| Crystal | Symmetry | Theory | Work function [eV] |
|---|---|---|---|
| tetragonal thallium gold selenide TlAu$_6$Se$_4$ (102) | I4/mmm | ML-r2SCAN | 5.14 |